Machine-learning estimates, not calculations

MgO in Fm-3m, Ca on Mg's site next to P on O's site by ML-predicted HSE (remark: shallow levels aren't counted) => (5+/3+) thermodynamic transition level above the valence band edge 0.52 eV
β-Ga2O3 in C2/m, complex of a substitutional Mo impurity at the Ga site and a substitutional Mo impurity at the Ga site (Mo_Ga–Mo_Ga) by surrogate HSE (remark: shallow levels aren't counted) => (+/0) thermodynamic transition level above the valence band edge 3.07 eV
alpha-Al2O3 in R-3c, F on O's site next to interstitial K by ML-predicted HSE (remark: shallow levels aren't counted) => (2+/0) thermodynamic transition level above the valence band edge 6.64 eV
wurtzite GaN in P6_3mc, complex of a substitutional Mg impurity at the Ga site and the Ga vacancy (Mg_Ga–V_Ga) by estimated HSE (remark: shallow levels aren't counted) => (2-/3-) thermodynamic transition level above the valence band edge 2.14 eV
c-BN, Mg on B's site next to Zn on B's site by ML-estimated HSE (remark: shallow levels aren't counted) => (+/0) thermodynamic transition level above the valence band edge 0.22 eV
quartz (SiO2) in P3_221, complex of a substitutional Ag impurity at the Si site and a substitutional Fe impurity at the Si site (Ag_Si–Fe_Si) by surrogate HSE (remark: shallow levels aren't counted) => (+/0) thermodynamic transition level above the valence band edge 0.88 eV
zinc-blende InP in F-43m, Y on In's site next to a vacancy of P by ML-estimated HSE (remark: shallow levels aren't counted) => (+/-) thermodynamic transition level above the valence band edge 1.08 eV
bromellite (BeO), complex of a substitutional Y impurity at the Be site and the Be vacancy (Y_Be–V_Be) by surrogate HSE (remark: shallow levels aren't counted) => (+/0) thermodynamic transition level above the valence band edge 1.58 eV
alpha-SnO in P4/nmm, Li on Sn's site next to Re on Sn's site by ML-HSE (remark: shallow levels aren't counted) => (2+/+) thermodynamic transition level above the valence band edge 0.4 eV
monoclinic ZrO2 in P21/c, Ba on Zr's site next to Mg on Zr's site by ML-estimated HSE (remark: shallow levels aren't counted) => (2-/4-) thermodynamic transition level above the valence band edge 2.48 eV
hexagonal La2O3, complex of a substitutional C impurity at the La site and the O vacancy (C_La–V_O) by surrogate HSE (remark: shallow levels aren't counted) => (+/-) thermodynamic transition level above the valence band edge 3.76 eV
polar orthorhombic HfO2 in Pca2_1, complex of a substitutional C impurity at the O site and a substitutional W impurity at the Hf site (C_O–W_Hf) by surrogate HSE (remark: shallow levels aren't counted) => (4-/6-) thermodynamic transition level above the valence band edge 5.65 eV
hexagonal GeO2, complex of a substitutional C impurity at the Ge site and a substitutional Sr impurity at the Ge site (C_Ge–Sr_Ge) by surrogate HSE (remark: shallow levels aren't counted) => (+/0) thermodynamic transition level above the valence band edge 1.26 eV
rutile SnO2 in P4_2/mnm, complex of a substitutional F impurity at the O site and vanadium in an interstitial position by ML-HSE (remark: shallow levels aren't counted) => (4+/3+) thermodynamic transition level above the valence band edge 1.62 eV
CuAu-I ordered In0.5Ga0.5As, complex of a substitutional Y impurity at the In site and the In vacancy (Y_In–V_In), ordered alloy phase by ML-HSE (remark: shallow levels aren't counted) => (-/2-) thermodynamic transition level above the valence band edge 0.45 eV
HfZrO4 in Pc, Fe on Zr's site next to interstitial H, an ordered alloy by estimated HSE (remark: shallow levels aren't counted) => (3-/4-) thermodynamic transition level above the valence band edge 5.32 eV
zinc-blende AlAs in F-43m, vacancy of As next to interstitial H by ML-HSE (remark: shallow levels aren't counted) => (-/2-) thermodynamic transition level above the valence band edge 1.85 eV
4H-SiC, complex of a substitutional Sc impurity at the Si site and a substitutional Sn impurity at the C site (Sc_Si–Sn_C) by estimated HSE (remark: shallow levels aren't counted) => (+/0) thermodynamic transition level above the valence band edge 0.96 eV
C in Fd-3m, interstitial Cl next to interstitial O by ML-HSE (remark: shallow levels aren't counted) => (0/-) thermodynamic transition level above the valence band edge 3.02 eV
zinc-blende GaAs in F-43m, complex of a substitutional Na impurity at the Ga site and a substitutional Sn impurity at the Ga site (Na_Ga–Sn_Ga) by surrogate HSE (remark: shallow levels aren't counted) => (0/-) thermodynamic transition level above the valence band edge 0.09 eV
cubic CeO2, complex of a substitutional Sn impurity at the Ce site and a substitutional Ti impurity at the Ce site (Sn_Ce–Ti_Ce) by estimated HSE (remark: shallow levels aren't counted) => (+/0) thermodynamic transition level above the valence band edge 0.79 eV